Properties predicted by machine learning for possibly hypothetical materials (not calculations).

Calculations on Mg6H15AgO4 (space group P-3) with ML-r2SCAN+rVV10 yield a hole mass of 3.3 m_e.
Calculations on tetragonal silver tetrachlorogallate (space group P-42c) with ML-r2SCAN+rVV10 yield a hole mass of 5.2 m_e.